Machine-learning estimates, not calculations

## Tm(10-11)/MgAu(100) stack
ML-estimated r2SCAN+rVV10 results
W_sep: 3.09 J/m²

## Fm-3m NaCl(110) on Pnma LaScO3(100)
ML-estimated r2SCAN+rVV10 results
W_sep: 1 J/m²

## TaS3(10-2)/MgAg(100) stack
ML-estimated r2SCAN+rVV10 results
W_sep: 1.62 J/m²

## C2/m NbAs2(10-1) on R-3m Tl2O(0001)
ML-estimated r2SCAN+rVV10 results
remark: this method failed a lab check: work of separation
W_sep: 0.6 J/m²

## monoclinic MoTe2(001)/CaZn2As2(10-11) stack
ML-estimated r2SCAN+rVV10 results
remark: this method failed a lab check: work of separation
W_sep: 0.36 J/m²

## P4/mmm MnPt(101) on Pm-3m ScRh3(100)
ML-estimated r2SCAN+rVV10 results
W_sep: 4.21 J/m²

## P63/mmc Ti2AlN(0001) on Fm-3m CaSe(100)
ML-estimated r2SCAN+rVV10 results
remark: this method failed a lab check: work of separation
W_sep: 1.46 J/m²

## TbMg(110)/CoAsS(010) stack
ML-estimated r2SCAN+rVV10 results
remark: this method failed a lab check: work of separation
W_sep: 2.73 J/m²

## TaON(100)/GaF3(01-12) stack
ML-estimated r2SCAN+rVV10 results
W_sep: 1.72 J/m²

## LaNi2(100)/Lu2O3(100) stack
ML-estimated r2SCAN+rVV10 results
remark: this method failed a lab check: work of separation
W_sep: 2.19 J/m²

## Bi2TeO5(100)/AgCl(100) stack
ML-estimated r2SCAN+rVV10 results
W_sep: 0.54 J/m²

## Ti3Ge(110)/rhombohedral LaAlO3(10-14) stack
ML-estimated r2SCAN+rVV10 results
remark: this method failed a lab check: work of separation
W_sep: 1.73 J/m²

## YGe(001)/Co2MnGa(110) stack
ML-estimated r2SCAN+rVV10 results
W_sep: 2.59 J/m²

## Ti3O(0001)/La2GeI2(0001) stack
ML-estimated r2SCAN+rVV10 results
remark: this method failed a lab check: work of separation
W_sep: 0.82 J/m²

## Ni3Ge(100)/TiB(001) stack
ML-estimated r2SCAN+rVV10 results
W_sep: 5.36 J/m²

## Ni3N(10-11)/body-centered cubic W(110) stack
ML-estimated r2SCAN+rVV10 results
W_sep: 5.1 J/m²

## YGe3(001)/hexagonal YSi2(11-20) stack
ML-estimated r2SCAN+rVV10 results
W_sep: 1.7 J/m²

## CsAu(110)/ZnPtF6(12-32) stack
ML-estimated r2SCAN+rVV10 results
W_sep: 1.11 J/m²

## P63/mmc Be(0001) on Fm-3m Ca(100)
ML-estimated r2SCAN+rVV10 results
W_sep: 2.01 J/m²

## Ir(111)/YSe(100) stack
ML-estimated r2SCAN+rVV10 results
W_sep: 3 J/m²

## Cmcm VB(001) on Fm-3m NbN(100)
ML-estimated r2SCAN+rVV10 results
W_sep: 3.6 J/m²

## Im-3m K(111) on P4/mmm CuAu(101)
ML-estimated r2SCAN+rVV10 results
W_sep: 1.27 J/m²

## P63/mmc Ru(10-10) on P6/mmm TiB2(10-11)
ML-estimated r2SCAN+rVV10 results
W_sep: 5.32 J/m²

## Pnma Pt2Ge3(100) on P63/mmc Mo2GaC(0001)
ML-estimated r2SCAN+rVV10 results
W_sep: 3.78 J/m²

## AcH2(111)/NbGe2(0001) stack
ML-estimated r2SCAN+rVV10 results
W_sep: 2.1 J/m²

## ZrSi(010)/TaTe4(110) stack
ML-estimated r2SCAN+rVV10 results
W_sep: 0.79 J/m²

## TaMoN(001)/TaS3(10-2) stack
ML-estimated r2SCAN+rVV10 results
W_sep: 0.77 J/m²

## Ni3Se2(01-12)/TiTc(100) stack
ML-estimated r2SCAN+rVV10 results
W_sep: 3.13 J/m²

## Fm-3m ZrN(100) on Fm-3m CdO(100)
ML-estimated r2SCAN+rVV10 results
remark: this method failed a lab check: work of separation
W_sep: 3.08 J/m²

## Zr(0001) on Si-ended La2SiO5(010) (X1 oxyorthosilicate structure)
ML-estimated r2SCAN+rVV10 results
remark: this method failed a lab check: a work of adhesion's change between two substrates
W_sep: 1.61 J/m²

## Pt(110)/Sr2Si(001) stack
ML-estimated r2SCAN+rVV10 results
remark: this method failed a lab check: work of separation
W_sep: 3.33 J/m²

## TlCl(100)/Si(110) stack
ML-estimated r2SCAN+rVV10 results
W_sep: 0.4 J/m²